Machine-learning estimates for known or invented materials (not calculations):

With ML-r2SCAN with hybrid band edges, we obtain for an amorphous Nd₀.₈Si₀.₂O₁.₆/4H-SiC stack (remark: a learned potential made the glass; this method failed a lab check; 4f levels left out) an electron barrier from the semiconductor into the insulator of 0.69 eV.
With ML-r2SCAN meta-GGA, we obtain for amorphous Si48Al28Y24 oxynitride with 35% N (remark: a learned potential made the glass) an energy of formation (E_form) of -2.49 eV atom⁻¹.
With ML-r2SCAN+U, we obtain for tetragonal Ca₂CuO₂I₂ (space group P4/mcc) an effective mass of a hole (m*_h) of 0.69 m0.
Calculations on KLiTe (space group P21/c) (at 300 K) with ML-r2SCAN meta-GGA yield an isotopically pure lattice thermal conductivity of 1.42 W m⁻¹ K⁻¹.
With ML-r2SCAN+rVV10, we obtain for rhombohedral Cd₅Te₄Se (space group R3m) an effective mass of a hole (m*_h) of 0.63 m0.
Calculations on rhombohedral Y₃LuO₆ (space group R-3) with ML-r2SCAN meta-GGA yield a static relative permittivity of 12.2.
With ML-r2SCAN meta-GGA, we obtain for cubic Ti₅TlB₈ (space group Pm-3m) a ρ(300 K) of 17.9 uOhm cm.
With ML-r2SCAN meta-GGA, we obtain for a dilute solid solution of sulfur in hexagonal yttrium (space group P6₃/mmc) an enthalpy of solution from the pure element of -2.50 eV.
With ML-r2SCAN meta-GGA, we obtain for triclinic Mg₁₃Zn₁₃Se₁₄S₁₂ (space group P1) an effective mass of electrons of 0.223 m0.
Calculations on monoclinic Na₈MoWO₁₀ (space group C2) with ML-r2SCAN, without spin-orbit coupling, over all directions yield an effective mass of electrons of 9.9 m0.
With ML-r2SCAN+rVV10, we obtain for monoclinic In₆Ga₂Bi (space group C2/m) a G of 7.4 GPa.
Calculations on Ba6Te2Se3S (space group Fddd) with ML-DD-RSH-CAM yield an estimated band-gap energy of 3.03 eV.
Calculations on Rh₃Ba/amorphous Al₂O₃ with ML-r2SCAN meta-GGA (remark: a learned potential made the glass; this method failed a lab check) yield a gate electrode EWF of 3.47 eV.
Calculations on YCu6O8Cl (space group I4/mmm) with ML-r2SCAN meta-GGA yield a formation energy per atom of -1.24 eV atom⁻¹.
With ML-r2SCAN+rVV10 with HSE06 band edges, we obtain for R-3m RbSmS2(10-14) on I-42d SiO2(100) (remark: 4f levels left out) a hole barrier from the film into the substrate of 3.24 eV.
With ML-r2SCAN+U, with HSE06's ε∞, we obtain for monoclinic Cu₂Pt₂GeO₈ (space group C2/m) a static relative permittivity of 9.4.
With ML-r2SCAN+rVV10, we obtain for cubic BaO (100) deposited on orthorhombic YAlO₃ (001) (remark: this method failed a lab check) a work of interfacial separation of 1.01 J/m^2.
Calculations on the (102) surface of Hf2AgH3 (space group P4/nmm) with ML-r2SCAN meta-GGA yield an E_surf of 1.50 J/m^2.
With ML-r2SCAN+rVV10, we obtain for the (10-11) facet of rhombohedral NaCd₂GaS₄ (space group R32) an E_vac − E_VBM of 5.62 eV.
Calculations on Al/Te site exchange in rhombohedral aluminum monotelluride (space group R-3) (charge: 0) with ML-r2SCAN+rVV10 yield a formation energy of a close antisite pair of 3.24 eV.
With ML-r2SCAN meta-GGA, we obtain for crystalline TiNb/amorphous HfO₂ (remark: a learned potential made the glass) an unrelaxed work of separation of 3.79 J/m^2.
With ML-r2SCAN meta-GGA, we obtain for the (0001) facet of rhombohedral LaNb₂Co₉ (space group R-3m) a vacuum work function of 2.97 eV.
Calculations on the (201) surface of TaNb5 (space group Cmmm) with ML-r2SCAN meta-GGA yield an E_surf of 2.45 J/m^2.
With ML-r2SCAN+rVV10 with HSE06 band edges, we obtain for a substitutional S impurity at the F site (SF) in orthorhombic CH₁₀AlFN₂O₆P₂ (space group Cmcm) (remark: further charges may be stable) a (0/-) level relative to the valence band maximum of 3.71 eV.
With an ML model of a dielectric-dependent hybrid + SOC, we obtain for the junction between β-Ga₁.₇₅Al₀.₂₅O₃ and β-Al₀.₇₅In₀.₅Ga₀.₇₅O₃ grown on β-AlGaO₃(−201) (remark: this method failed a lab check) an electron barrier from the first layer into the second layer of -0.09 eV.
With ML-r2SCAN+rVV10, we obtain for the interface between Li (110) and MgTiO₃ (0001) (remark: this method failed a lab check) a work of separation (WoS) of 1.70 J/m^2.
Calculations on orthorhombic Li₂AcInSe₄ (space group Ama2) with ML-r2SCAN+rVV10 yield an effective mass of a hole (m*_h) of 0.90 m0.
Calculations on rhombohedral LiMgHf₃N₄ (space group R3m) with ML-r2SCAN meta-GGA yield a G of 126 GPa.
With ML-r2SCAN+rVV10, we obtain for the (0001) facet of rhombohedral Pb₄GaTeS₄ (space group R3m) an E_surf of 0.30 J/m^2.
With ML-r2SCAN meta-GGA, we obtain for the (0001) facet of rhombohedral SrMg(CO₃)₂ (space group R-3m) an E_surf of 0.76 J/m^2.
Calculations on the (100) facet of monoclinic ZnSnSiO₅ (space group P2₁) (from the bulk band edges) with ML-HSE06 hybrid DFT yield an E_vac − E_VBM of 8.53 eV.
With ML-HSE06 + SOC, we obtain for the junction between Ga₀.₃₁₂₅Al₀.₆₈₇₅Sb and In₀.₅₆₂₅Al₀.₃₁₂₅Ga₀.₁₂₅Sb grown on InP₀.₄₃₇₅Sb₀.₅₆₂₅(001) (remark: this method failed a lab check) a hole barrier from the first layer into the second layer of -0.19 eV.